{"formula": "La2Sc4GaBiO12", "sg": "R-3, rhombohedral", "xc": "ML-DD-RSH-CAM with spin-orbit coupling", "predicted band gap [eV]": 5.14}
{"formula": "amorphous Be0.5B0.5O1.07N0.12 on GaN", "xc": "ML-r2SCAN with hybrid band edges", "remark": "a learned potential made the glass; this method failed a lab check", "electron barrier [eV]": 3.87}
{"formula": "TaV3N4", "sg": "P31, trigonal", "xc": "ML-r2SCAN+rVV10", "predicted band gap [eV]": 0.00}
{"formula": "Ta5AlP2", "sg": "I4/mcm, tetragonal", "xc": "ML-r2SCAN", "bulk modulus [GPa]": 225}